## yttrium orthovanadate (YVO4) (space group P2/c)
ML-r2SCAN results
bulk modulus: 157 GPa

## Ba5In12Ga8Ru5 (space group Pmma), neutral Ba vacancy, Ba-rich
ML-r2SCAN results
formation energy before relaxation: 2.9 eV

## PbSm2ZrO7 (space group I-4m2)
ML-r2SCAN results
hole DOS effective mass: 4 mₑ

## PbIr4S8 (space group C2)
ML-r²SCAN+rVV10 and r²SCAN results
hole Fröhlich coupling constant: 0.4